Estimates for ideal, clean interfaces

At the ML-predicted r²SCAN+rVV10 level, P21/c Ba2TiO4(10-1) on R-3c NdAlO3(11-20) shows a work of separation W_sep of 1.69 J m-2. According to ML-predicted r²SCAN+rVV10, Fm-3m Ir(100) on P-31m Ta2N(0001) has a work of separation W_sep of 7.57 J m-2. According to ML-predicted r²SCAN+rVV10, BaO-ended BaZrO3(001) covered by Ce(111) (remark: this method failed a lab check: a work of adhesion's change between two substrates) has a work of separation W_sep of 1.19 J m-2. At the ML-predicted r²SCAN+rVV10 level, a tetragonal WSi2(101)/trigonal SrMg2As2(0001) stack (remark: this method failed a lab check: work of separation) shows a work of separation W_sep of 1.17 J m-2. According to ML-predicted r²SCAN+rVV10, a monoclinic CuAl(10-1)/CaCu5-type YCo5(10-10) stack has a work of separation W_sep of 4.61 J m-2. According to ML-predicted r²SCAN+rVV10, a cubic Mo3Ge(100)/cubic SrPd2(100) stack has a work of separation W_sep of 3.16 J m-2. At the ML-predicted r²SCAN+rVV10 level, a bct In(101)/orthorhombic BiNbO4(010) stack (remark: this method failed a lab check: work of separation) shows a work of separation W_sep of 0.9 J m-2. At the ML-predicted r²SCAN+rVV10 level, a cubic MgAg(110)/monoclinic ScTaO4(010) stack (remark: this method failed a lab check: work of separation) shows a work of separation W_sep of 1 J m-2.